Q: What does ML-r2SCAN with HSE06 band edges give for Ba on Se's site in YSeF (P21/m) (in the growth that favours it most) (remark: further charges may be stable)?
A: The defect formation energy at mid-gap is 2.9 eV.